Estimates for ideal, clean interfaces

estimated r2SCAN+rVV10 run on I4_1/amd TiO2(101) grown on Fd-3m Ca2Ta2O7(110) finished: work of separation = 1.1 J/m^2
estimated r2SCAN+rVV10 run on Cmcm TiSi2(010) on Fm-3m ZrO2(110) (remark: this method failed a lab check: work of separation) finished: work of separation = 2.7 J/m^2
estimated r2SCAN+rVV10 run on Pm-3m LiTl(110) grown on I222 Ag2BaSnS4(001) (remark: this method failed a lab check: work of separation) finished: work of separation = 0.8 J/m^2
estimated r2SCAN+rVV10 run on P6_3/mmc NiSb(0001) grown on R-3m KYS2(0001) (remark: this method failed a lab check: work of separation) finished: work of separation = 0.3 J/m^2
estimated r2SCAN+rVV10 run on Cmcm NiB(111) grown on Fm-3m Co2MnSi(110) finished: work of separation = 3.8 J/m^2
estimated r2SCAN+rVV10 run on Pm-3m PrB6(111) on P63/mmc Pt2B(10-10) finished: work of separation = 2.5 J/m^2
estimated r2SCAN+rVV10 run on Pnnm FeSe2(010) on Fm-3m CaO(100) finished: work of separation = 0.5 J/m^2
estimated r2SCAN+rVV10 run on Fm-3m HfC(100) grown on P2/c ScTaO4(110) (remark: this method failed a lab check: work of separation) finished: work of separation = 1.4 J/m^2
estimated r2SCAN+rVV10 run on Fddd TiGe2(010) grown on Pnnm OsP2(010) (remark: this method failed a lab check: work of separation) finished: work of separation = 2.4 J/m^2
estimated r2SCAN+rVV10 run on P4/mmm MnPt(001) grown on I4_1/amd YSi2(001) finished: work of separation = 4.2 J/m^2
estimated r2SCAN+rVV10 run on Zn(0001) on SiO2(001) (α-cristobalite structure) (remark: this method failed a lab check: a work of adhesion's change between two substrates) finished: work of separation = 1.1 J/m^2
estimated r2SCAN+rVV10 run on Pm-3m NiAl(111) on Cmcm TiSi2(010) finished: work of separation = 4 J/m^2
estimated r2SCAN+rVV10 run on I4/mmm TaNi2(112) grown on F-43m HfPdSn(100) (remark: this method failed a lab check: work of separation) finished: work of separation = 3.8 J/m^2
estimated r2SCAN+rVV10 run on P6_3/mmc Ta2GaC(0001) grown on P6_3/mmc ZrNi3(0001) finished: work of separation = 4.9 J/m^2
estimated r2SCAN+rVV10 run on P2_1/c Ba2TiO4(010) grown on 4H SiC(0001)A finished: work of separation = 1.7 J/m^2
estimated r2SCAN+rVV10 run on film of TiAl(101) on NbN(110) (remark: this method has passed no lab check, and failed one on pairs that react) finished: work of separation = 3.6 J/m^2